Estimated by a model fitted to DFT

Formula, Space group, System, Functional, Remark, Result
α-quartz SiO2, -, 1NN complex of P on the O sublattice with Hf on the Si sublattice, ML-HSE06, shallow levels aren't counted, transition level for +2/+1 relative to the VBM 1.69 eV
4H-SiC, -, substitutional aluminum on the carbon sublattice next to substitutional aluminum on the silicon sublattice, estimated HSE06, shallow levels aren't counted, ε(-1/-2) above the valence band maximum 2.43 eV
h-BN, P63/mmc, carbon replacing a nitrogen atom next to fluorine on the nitrogen site, ML-HSE06, shallow levels aren't counted, thermodynamic 0/-1 level above the valence band 4.23 eV
anatase TiO2, -, single Ni interstitial in the first coordination shell of the P_Ti substitutional defect, ML-estimated HSE06, shallow levels aren't counted, thermodynamic +3/+2 level above the valence band 2.34 eV
hexagonal La2O3, -, Si on La's site next to interstitial N, ML-estimated HSE06, shallow levels aren't counted, ε(+3/+2) − E_V 2.06 eV
cubic Sc2O3, Ia-3, first-neighbour pair formed by a single H interstitial and the I-on-O substitution, ML-predicted HSE06, shallow levels aren't counted, ε(+2/0) − E_V 3.51 eV
m-ZrO2, -, Mn on Zr's site next to a vacancy of Zr, ML-HSE06, shallow levels aren't counted, location of ε(-2/-3) above the valence band edge 2.13 eV
diamond (carbon), -, interstitial vanadium adjacent to a Si substitutional, ML-estimated HSE06, shallow levels aren't counted, (2+/+) charge transition level above the VBM 1.81 eV
m-HfO2, -, Ca_Hf-Fe_i pair, ML-HSE06, shallow levels aren't counted, +1/0 thermodynamic level (from VBM) 2.45 eV
β-Ga2O3, -, first-neighbour pair formed by N on the O sublattice and As on the O sublattice, ML-estimated HSE06, shallow levels aren't counted, ε(+1/0) above the valence band maximum 2.35 eV
diamond cubic Si, Fd-3m, complex of interstitial Co and interstitial Mn at nearest-neighbour separation, estimated HSE06, shallow levels aren't counted, "+1/0 level, VBM-referenced 0.81 eV"
wurtzite ZnO, P63mc, interstitial F atom adjacent to substitutional Na on the Zn site, surrogate HSE06, shallow levels aren't counted, transition level above valence band (-1/-2) 1.3 eV